Surrogate-model predictions

* body-centered cubic K(110) on orthorhombic CdP2(100): surrogate r2SCAN+rVV10 (remark: this method failed a lab check: work of separation) interfacial work of separation 0.7 J m-2
* tetragonal CuAu(110) on β-BaCu4S3(011): surrogate r2SCAN+rVV10 (remark: this method failed a lab check: work of separation) interfacial work of separation 1.4 J m-2
* hexagonal WN(0001) on hexagonal InGaO3(0001): surrogate r2SCAN+rVV10 (remark: this method failed a lab check: work of separation) interfacial work of separation 3.1 J m-2
* Pnnm FeP2(001) on R-3 MgTiO3(01-12): surrogate r2SCAN+rVV10 interfacial work of separation 1.7 J m-2
* cubic RuAl(110) on hexagonal InGaO3(11-20): surrogate r2SCAN+rVV10 (remark: this method failed a lab check: work of separation) interfacial work of separation 2 J m-2
* hexagonal Dy(10-10) on FeB-type ZrGe(010): surrogate r2SCAN+rVV10 interfacial work of separation 2.6 J m-2
* MgCu2-type ScNi2(110) on tetragonal Hf2Si(211): surrogate r2SCAN+rVV10 interfacial work of separation 4 J m-2
* 3C-Ag(100) on orthorhombic FeAl6(001): surrogate r2SCAN+rVV10 interfacial work of separation 2.1 J m-2
* orthorhombic NiSi(001) on rhombohedral GeTe(11-20): surrogate r2SCAN+rVV10 (remark: this method failed a lab check: work of separation) interfacial work of separation 1.4 J m-2
* P63/mmc BaAgP(10-10) on Fm-3m LiI(100): surrogate r2SCAN+rVV10 interfacial work of separation 0.4 J m-2
* tetragonal CoPt(001) on face-centered cubic Al(100): surrogate r2SCAN+rVV10 interfacial work of separation 5 J m-2
* P-3m1 ZrTe2(0001) on Pmn21 WTe2(001): surrogate r2SCAN+rVV10 interfacial work of separation 0.3 J m-2
* bct In(101) on orthorhombic Ag3Sn(021): surrogate r2SCAN+rVV10 interfacial work of separation 1.3 J m-2
* cubic ScPt3(100) on cubic V3Si(110): surrogate r2SCAN+rVV10 interfacial work of separation 5 J m-2
* P4/mbm Hf3Si2(100) on P-62m Pd2Ge(10-10): surrogate r2SCAN+rVV10 interfacial work of separation 4.4 J m-2
* orthorhombic Ta5B6(010) on rhombohedral MgCN2(01-12): surrogate r2SCAN+rVV10 (remark: this method failed a lab check: work of separation) interfacial work of separation 1.1 J m-2
* P4/mmm TiAl(001) on I-4 Cu2ZnSnSe4(001): surrogate r2SCAN+rVV10 (remark: this method failed a lab check: work of separation) interfacial work of separation 3.7 J m-2
* hexagonal Zr(0001) on L12 ThRh3(111): surrogate r2SCAN+rVV10 interfacial work of separation 4.4 J m-2
* CrSi2-type NbGe2(0001) on trigonal MgAl2C2(0001): surrogate r2SCAN+rVV10 (remark: this method failed a lab check: work of separation) interfacial work of separation 1.8 J m-2
* CuPd(110) in contact with Nb2C(0001): surrogate r2SCAN+rVV10 (remark: this method has passed no lab check, and failed one on pairs that react) interfacial work of separation 4.7 J m-2
* hexagonal TaB2(10-11) on hexagonal Tc(0001): surrogate r2SCAN+rVV10 interfacial work of separation 4.1 J m-2
* B2 PrHg(111) on rhombohedral LaAlO3(0001): surrogate r2SCAN+rVV10 (remark: this method failed a lab check: work of separation) interfacial work of separation 1.4 J m-2
* tetragonal Y2BiO2(001) on MgCu2-type ZrW2(110): surrogate r2SCAN+rVV10 interfacial work of separation 3.1 J m-2
* hexagonal Tc(0001) on rhombohedral PdCoO2(01-15): surrogate r2SCAN+rVV10 interfacial work of separation 3.5 J m-2